Neither calculated nor measured, every value below is a machine-learned model's estimate of what the named method would find. Some random noise has been added.

Density functional theory with ML-estimated r2SCAN+rVV10 puts the relaxed work of adhesion for Mg(0001) on rhombohedral MoB2-type MoB₂(10-14) with 1.2e15 O atoms per square centimetre where the two meet (remark: this method has passed no lab check, and failed one on pairs that react) at about 1.1 J/m^2.
Note that the ML-estimated DFT-HSE06 binding energy (positive if they attract) (between neutral defects) for an Ag_Ge-F_Si pair in zinc-blende Si0.5Ge0.5 (atomically ordered alloy) is 2.5 eV.
The short answer is that the ML-estimated DFT-HSE06 binding energy (positive if they attract) (between neutral defects) for In on W's site next to interstitial Cl in 2H-WSe2 (P63/mmc) is about 0.4 eV.
We report the ML-estimated DFT-r2SCAN interfacial segregation energy (energy at the preferred interface site, taking the semiconductor interior as zero) for a substitutional B atom at an interface site in the HfGe/Si(100) stack (remark: an idealized interface) as about -1.3 eV.
ML-estimated DFT-HSE06 binding energy (positive if they attract) (between neutral defects) for the Fe(Si)–Fᵢ center in Si-I: about 1.1 eV.
According to ML-estimated DFT-r2SCAN, the relaxed work of adhesion for the interface between Ag(111) and B-terminated aluminium diboride-type TiB₂(0001) containing B at 0.86 monolayer coverage (remark: not checked against measurements) equals 1.4 J/m^2.
ML-estimated DFT-r2SCAN puts the relaxed separation work for Ag(001) on Si-terminated A15-type V₃Si(111) with H at an areal density of 10.6 nm^-2 between them (remark: not checked against measurements) at 1.2 J/m^2.
For the defect in Ge (germanium) made by adding the Cu_i defect to the C3V complex, the capture energy (drop in energy on adding one neutral interstitial to the neutral cluster) at the ML-estimated DFT-HSE06 level of theory is 3.1 eV.
